crystal	space group	system	theory	remark	result
Mg6HfS8	Fm-3m	point defect Hf_Mg, growth conditions giving the lowest defect formation energy	ML-r2SCAN with HSE06 band edges	further charges may be stable	formation energy with the Fermi level at midgap -1.25 eV
mullite-type Bi2Al4O9	-	point defect Sn_Bi, growth conditions giving the lowest defect formation energy	ML-r2SCAN with HSE06 band edges	further charges may be stable	formation energy with the Fermi level at midgap 1.52 eV
CdBeS2	I-42d	point defect P_S	an ML model of the study of a defect (r2SCAN+rVV10, against HSE06's band edges, with one trapped carrier's self-interaction removed)	further charges may be stable	E_form (mid-gap Fermi level, growth conditions favoring the defect) 1.00 eV
Na2S2O7	C2/c	point defect Al_O, growth conditions giving the lowest defect formation energy	ML-r2SCAN with HSE06 band edges	further charges may be stable	formation energy with the Fermi level at midgap 5.50 eV
polar orthorhombic ZrO2	-	point defect As_i	an ML model of the study of a defect (r2SCAN, against HSE06's band edges)	further charges may be stable	E_form (mid-gap Fermi level, growth conditions favoring the defect) 5.27 eV
FeSi2	Cmce	point defect In_Si, growth conditions giving the lowest defect formation energy	ML-r2SCAN with HSE06 band edges	further charges may be stable	formation energy with the Fermi level at midgap 2.16 eV
WMoSe2S2	P-6m2	point defect S_Se, growth conditions giving the lowest defect formation energy	ML-r2SCAN+rVV10 with HSE06 band edges	further charges may be stable	formation energy with the Fermi level at midgap -0.10 eV
CaCoP2O7	Imma	point defect Co_i, growth conditions giving the lowest defect formation energy	ML-r2SCAN with HSE06 band edges	further charges may be stable	formation energy with the Fermi level at midgap 2.64 eV